Values estimated by a neural network for real and hypothetical materials (not simulated directly).

BiZrTaN₃ (P2₁/m, No. 11) was studied in ML-DFT-r2SCAN, where its E_form equals -1.08 eV per atom.
Within ML-DFT-r2SCAN, HfZn3Cu8 (P3m1) is found to have an E_form of -0.08 eV per atom.